Estimates, from a fitted model

# ML-estimated CTE [10⁻⁶/K]; ML-estimated bulk modulus [GPa]; ML-estimated H_V [GPa]; ML-estimated highest phonon frequency [cm⁻¹]
PrB2Pd2N is 9.4 180 10.4 1034
zinc hexafluorotitanate is 18.6 22 3.34 655
NiCa2P2 is 16.1 65 5.1 370
SrEuZr2Se1.2S4.8 is 11.4 62 2.91 350
Fe1.6Co0.4N0.91 is 13.9 180 7.5 661
LaSiBrO3 is 10.6 80 5.3 992
Nd0.01Er0.99AsO4 is 5.3 140 6.6 898
Fe1.6Mn0.4N0.636C0.204 is 14.2 180 7.9 809
Cu0.04Ni1.96Co is 13.2 190 1.39 284
RbRh(SeO4)2 is 19.8 31 4.34 905
Cs12O19 is 33.9 22 1.34 1025
LiMnC3N3O is 14.8 34 2.48 2094
CaGa2GeS6 is 10.6 43 4.64 435
N6AlSiC4 is 3.7 65 7.5 2145
Sr3N2 is 15.6 61 3.45 426
Mo0.86V0.14 is 6.0 250 3.32 284
EuAu3 is 16.8 90 1.89 134
KHo3Cl4O7 is 19.7 62 3.07 837
Cs6La3As2P3 is 22.4 20 1.67 269
LiVNiS4 (space group Cmcm, #63) is 17.3 51 2.87 451
TlV2O4 is 12.1 80 5.5 787
Ca2Re2O7 is 8.2 170 10.7 738
Ni0.2Co0.8Cr2O4 is 7.8 200 11.7 692
Ca0.24Gd0.0122F2.76 is 27.8 9 1.00 939
PrAl0.7Fe0.3O3 is 8.7 190 10.5 741
Ca0.8Yb0.2 (space group Im-3m, #229) is 23.9 17 0.390 159
YCa4B3Se10 is 12.5 40 2.80 809
PdPb0.94O1.94Se0.06 is 11.5 72 3.21 639
Dy4W4O11 is 7.6 180 10.4 641
SrNd4Cu2O9 is 11.9 130 7.8 595
CoSi3 is 9.3 140 9.4 448
Ce1.9Ga2.1 is 12.8 58 2.94 176